Neural-network predictions for real and hypothetical materials.

Task: estimate the ML-r2SCAN+rVV10 result for W-terminated CuAl2-structured W2B(001) with a Sb(0001) overlayer.
Answer: interfacial separation 2.20 Å

Q: What does ML-r2SCAN+rVV10 give for Ta(110) on Mg-ended KMgF3(001) (cubic perovskite structure)?
A: The interfacial separation is 2.43 Å.

Task: estimate the ML-r2SCAN+rVV10 result for rutile-structured OsO2(110) with a Rh(001) overlayer.
Answer: interfacial separation 1.48 Å

Task: estimate the ML-r2SCAN+rVV10 result for bismite-structured Bi2O3(010) with an Au(001) overlayer.
Answer: interfacial separation 2.28 Å

Task: estimate the ML-r2SCAN+rVV10 result for In(101) on IrO2(110) (rutile structure).
Answer: interfacial separation 1.38 Å

Q: What does ML-r2SCAN+rVV10 give for rutile-structured OsO2(110) with a CuAu(101) overlayer?
A: The interfacial separation is 1.61 Å.

Q: What does ML-r2SCAN+rVV10 give for Ni(001) on Bi2O3(−101) (bismite structure)?
A: The interfacial separation is 1.67 Å.

Q: What does ML-r2SCAN+rVV10 give for Sc(0001) on MoO2(010) (tugarinovite structure)?
A: The interfacial separation is 0.88 Å.

Task: estimate the ML-r2SCAN+rVV10 result for TiAl-terminated antiperovskite-structured Ti3AlC(111) with a Cu3Au(111) overlayer.
Answer: interfacial separation 2.14 Å

Q: What does ML-r2SCAN+rVV10 give for CoAl(110) on MgCO3(10−14) (calcite structure)?
A: The interfacial separation is 2.23 Å.

Q: What does ML-r2SCAN+rVV10 give for Al2O3(11−20) (corundum type) with a CuPd(110) overlayer?
A: The interfacial separation is 1.84 Å.

Q: What does ML-r2SCAN+rVV10 give for Sc-terminated aluminium diboride-structured ScB2(11−21) with a Pd(001) overlayer?
A: The interfacial separation is 1.45 Å.

Task: estimate the ML-r2SCAN+rVV10 result for Cu(001) on Mo2N(001) (anti-anatase structure).
Answer: interfacial separation 2.14 Å

Task: estimate the ML-r2SCAN+rVV10 result for Zr-terminated orthorhombic perovskite-structured SrZrO3(010) with a CuZn(110) overlayer.
Answer: interfacial separation 2.31 Å

Q: What does ML-r2SCAN+rVV10 give for scheelite-structured CaWO4(112) with an Al3Sc(111) overlayer?
A: The interfacial separation is 1.35 Å.

Task: estimate the ML-r2SCAN+rVV10 result for Cd(0001) on Ca-ended CaZrO3(010) (orthorhombic perovskite structure).
Answer: interfacial separation 2.79 Å

Q: What does ML-r2SCAN+rVV10 give for Co(0001) on MoN-ended MoN(11−20) (δ-MoN structure)?
A: The interfacial separation is 1.90 Å.

Task: estimate the ML-r2SCAN+rVV10 result for α-MoB-structured MoB(112) with an Os(0001) overlayer.
Answer: interfacial separation 1.71 Å

Q: What does ML-r2SCAN+rVV10 give for CrB-structured YSi(010) with a Mo(110) overlayer?
A: The interfacial separation is 2.31 Å.

Task: estimate the ML-r2SCAN+rVV10 result for anti-rutile-structured Ti2N(111) with a Be(0001) overlayer.
Answer: interfacial separation 1.98 Å

Task: estimate the ML-r2SCAN+rVV10 result for orthorhombic perovskite-structured LaInO3(100) with an Al3Sc(111) overlayer.
Answer: interfacial separation 1.39 Å

Task: estimate the ML-r2SCAN+rVV10 result for rock salt-structured NbC(001) with a Sb(0001) overlayer.
Answer: interfacial separation 2.84 Å

Q: What does ML-r2SCAN+rVV10 give for BaO-terminated cubic perovskite-structured BaTiO3(001) with an Au(111) overlayer?
A: The interfacial separation is 3.31 Å.

Task: estimate the ML-r2SCAN+rVV10 result for Ti-terminated 312 MAX-structured Ti3SiC2(0001) with a Ni(001) overlayer.
Answer: interfacial separation 2.05 Å